Values estimated by a neural network for materials that may not exist.

an ML model of a dielectric-dependent hybrid+SOC gives CaSnO3/SrSn0.5Ti0.5O3 on SrTiO3(001) (remark: this method failed a lab check) an electron barrier from the first layer into the second of 0.6 eV.
ML-r²SCAN gives the (001) surface plane of BaAlGeH (space group P4/nmm, #129) a surface energy of 0.5 J/m².
ML-r2SCAN+rVV10 predicts that Nb₂O₅-PbO-TiO₂-In₂O₃ glass (28.6 mol% PbO, 12.7 mol% TiO₂ and 3.2 mol% In₂O₃, balance Nb₂O₅) (remark: a learned potential made the glass) has a Young's modulus of 60 GPa.
ML-HSE gives MgZn₂O₃ (space group Cmc2₁, #36) a predicted band gap of 3.5 eV.
ML-r²SCAN gives LaNi₂Au₃Sb₄ (space group P2₁/m, #11) a predicted band gap of 0.0 eV.
ML-r²SCAN gives the (110) surface plane of BaYPd₁₀ (space group Pmmm, #47) a work function of 3.7 eV.
ML-r2SCAN+rVV10 with HSE06 band edges predicts that germanium-site palladium in ordered GeTe₀.₅Se₀.₅ (space group R3m, #160) (in the growth that favours it most) (remark: further charges may be stable) has a formation energy with Fermi level in mid gap of 0.4 eV.
ML-r²SCAN predicts that Sc₆Se₅S (space group C2/m, #12) has a bulk modulus of 86 GPa.
ML-r²SCAN gives the Al₂O₃–crystalline TiVC₂ interface (remark: a learned potential made the glass; this method failed a lab check) an effective work function of 4.2 eV.
ML-r2SCAN+rVV10 gives the (100) surface plane of Ba₄Sc₂Te₂Se₅ (space group P4/mbm, #127) an ionization energy of 4.7 eV.
ML-r²SCAN gives a neutral vacancy on the nitrogen sublattice in NSn (space group Pnma, #62) (N-rich) a formation energy of 0.4 eV.
an ML model of the study of a defect (r2SCAN, against HSE06's band edges) gives a hydrogen interstitial defect in AgNiVO₄ (space group P4₁22, #91) (remark: further charges may be stable) a defect's formation energy in mid-gap, under the growth that favours it of 0.8 eV.
ML-r²SCAN gives Sc3MgAg (space group Cmcm) a bulk modulus of 63 GPa.
ML-r²SCAN gives the (102) surface of Ru2WSi (space group P4/mmm) a work function of 4.9 eV.
ML-HSE predicts that F vacancy in Ba(AsF6)2 (space group P1) (remark: further charges may be stable) has a transition level above valence band (+1/0) of 4.6 eV.
ML-r2SCAN+rVV10 with HSE06 band edges gives Fm3̄m Mg₂Sn(111)/Fm3̄m LiI(100) a valence offset (film less substrate) of 3.4 eV.
ML-HSE gives the (110) surface plane of Y₂WO₄(TeO₃)₂ (space group Cmmm, #65) (from the bulk band edges) an ionization energy of 7.4 eV.
ML-r2SCAN+rVV10 with HSE06 band edges predicts that the YAlO₃(001)–Na(110) interface has an electron barrier of 2.6 eV.
ML-r²SCAN predicts that Cs₁₅Ti₅VSn₃Sb₁₄ (space group Cmmm, #65) has a predicted band gap of 0.6 eV.
ML-r2SCAN+rVV10 gives Li4CdBi3 (space group P4/mmm) a predicted band gap of 0.0 eV.
ML-r²SCAN predicts that Ge₃Pd₅Pt₄ (space group P3₂21, #154) has a shear modulus of 43 GPa.
ML-r2SCAN+rVV10 gives amorphous Si61N32P4Al3 oxynitride with 39% N (remark: a learned potential made the glass) a formation energy of -1.8 eV/atom.
ML-r2SCAN+rVV10 with HSE06 band edges gives R3̄m Sb₂Te₂Se(0001)/I4₁/amd TiO₂(112) a valence offset (film less substrate) of 3.4 eV.
ML-r²SCAN predicts that Tl₂GeTeO₆ (space group P3̄1c, #163) has a shear modulus of 21 GPa.
ML-r²SCAN gives Ta₂O₅-Y₂O₃-ZrO₂ glass (27.4 mol% Y₂O₃ and 23 mol% ZrO₂, balance Ta₂O₅) (remark: a learned potential made the glass) a static dielectric constant of 20.
ML-r²SCAN gives PtAg₃Zn₄ (space group Immm, #71) a predicted band gap of 0.0 eV.
ML-r²SCAN predicts that CaSn₃ on an AlAs(110) substrate has an interface energy of 0.2 J/m².
ML-r²SCAN predicts that the (110) surface plane of MgWO₄ (space group C2, #5) has a surface energy of 0.7 J/m².
ML-r2SCAN+rVV10 with HSE06 band edges gives Cu(001) on LaGaO3(100) (orthorhombic perovskite structure) an electron barrier of 2.0 eV.
ML-HSE predicts that amorphous Ge31As34S35 (remark: a learned potential made the glass) has a predicted gap without tail states of 1.9 eV.
ML-r2SCAN with HSE06's shift predicts that amorphous Ta55Zn45 oxide (remark: a learned potential made the glass; this method failed a lab check) has a predicted Tauc gap of 4.7 eV.
ML-r²SCAN gives Sb and Ba on each other's sites in Ba3CuSb2O9 (space group Cc) (charge: 0) an energy to exchange two nearby atoms of 4.0 eV.